BaFeTaO6 (space group P312) by ML-r²SCAN → energy distance to the next-lowest conduction band with the same spin orientation 0.04 eV
Sn₂NpO₆ (space group I2₁3) by ML-r²SCAN → energy distance to the next-lowest conduction band with the same spin orientation 0.07 eV
beta-K2SO4-type Rb₂MoO₄ by ML-r²SCAN → energy distance to the next-lowest conduction band with the same spin orientation 0.00 eV
CrSbSe₃ (space group Pnma) by ML-r²SCAN+rVV10 → energy distance to the next-lowest conduction band with the same spin orientation 0.01 eV